{"compound": "Nb1 O6 Ti1 Y1", "space_group": "#14", "system": "neutral point defect v_Y, Y-rich", "method": "ML-r²SCAN", "formation energy [eV]": 14.30}